Formula & Method & Remark & Work of separation (WoS) [J m-2] \\
\hline
B-terminated CuAl2-type Mo2B(001) covered by AgMg(110) & ML-r2SCAN+rVV10 & this method failed a lab check & 2.54 \\
Pb(001) on YF3(111) (β-YF3 structure) & ML-r2SCAN+rVV10 & this method failed a lab check & 0.30 \\
litharge-type SnO(001) covered by Pt3Sn(111) & ML-r2SCAN+rVV10 & this method failed a lab check & 1.52 \\
Mo-terminated CuAl2-type Mo2B(001) covered by RuAl(110) & ML-r2SCAN+rVV10 & this method failed a lab check & 5.08 \\